Estimated by a model fitted to DFT

Calculations on Fm-3m CaF2(111) on Pm-3m Ca3BiN(110) with ML-predicted r2SCAN+rVV10 yield a work of interfacial separation of 0.6 J/m^2.
With ML-predicted r2SCAN+rVV10, we obtain for F-43m InSb(110) on Im-3 CoSb3(110) a work of interfacial separation of 1.2 J/m^2.
Calculations on a ZrAl₃(001) (I4/mmm)/Ni₃Se₂(101̄1) (R32) stack with ML-predicted r2SCAN+rVV10 yield a work of interfacial separation of 1.9 J/m^2.
Calculations on Pm-3m Pd3Sn(110) on Cmcm Fe3Al2Si4(021) with ML-predicted r2SCAN+rVV10 yield a work of interfacial separation of 3.7 J/m^2.
With ML-predicted r2SCAN+rVV10, we obtain for a KPrTe₂(0001) (R3̄m)/GaN(110) (F4̄3m) stack a work of interfacial separation of 0.5 J/m^2.
Calculations on a Ca₂SnO₄(111) (Pbam)/CuAlSe₂(101) (I4̄2d) stack with ML-predicted r2SCAN+rVV10 yield a work of interfacial separation of 1.4 J/m^2.
With ML-predicted r2SCAN+rVV10, we obtain for a PdTe₂(0001) (P3̄m1)/Mg(101̄1) (P6₃/mmc) stack a work of interfacial separation of 1.4 J/m^2.
With ML-predicted r2SCAN+rVV10, we obtain for a V₃B₄(110) (Immm)/PtSb(101̄1) (P6₃/mmc) stack a work of interfacial separation of 3.3 J/m^2.
Calculations on a CuBS₂(103) (I4̄2d)/CaCO₃(0001) (R3̄c) stack with ML-predicted r2SCAN+rVV10 yield a work of interfacial separation of 0.8 J/m^2.
Calculations on I4/mmm La2BiO2(101) on P4/mbm YB4(100) with ML-predicted r2SCAN+rVV10 yield a work of interfacial separation of 2.2 J/m^2.
With ML-predicted r2SCAN+rVV10, we obtain for a Sr₂GeSe₄(100) (Ama2)/CsBr(110) (Pm3̄m) stack a work of interfacial separation of 0.4 J/m^2.
With ML-predicted r2SCAN+rVV10, we obtain for P63mc AlN(10-10) on C2/c LuNbO4(110) a work of interfacial separation of 2 J/m^2.
With ML-predicted r2SCAN+rVV10, we obtain for Pm-3m BaMoO3(110) on C2/c Nb2O5(001) (remark: this method failed a lab check: work of separation) a work of interfacial separation of 1.6 J/m^2.
With ML-predicted r2SCAN+rVV10, we obtain for a SrSn₂As₂(0001) (R3̄m)/YGa₂(0001) (P6/mmm) stack a work of interfacial separation of 1.7 J/m^2.
With ML-predicted r2SCAN+rVV10, we obtain for a MgB₂(101̄1) (P6/mmm)/Mo(100) (Im3̄m) stack a work of interfacial separation of 4 J/m^2.
With ML-predicted r2SCAN+rVV10, we obtain for Pt(001) on TiAl-ended Ti3AlC(111) (antiperovskite structure) (remark: this method has passed no lab check, and failed one on pairs that react) a work of separation (WoS) of 6 J/m^2.